Properties predicted by machine learning for materials that may not exist (not first-principles results):

| crystal | space group | functional | shear modulus of elasticity [GPa] |
|---|---|---|---|
| In2NiTiO6 | P21/c | ML-r2SCAN+U | 81 |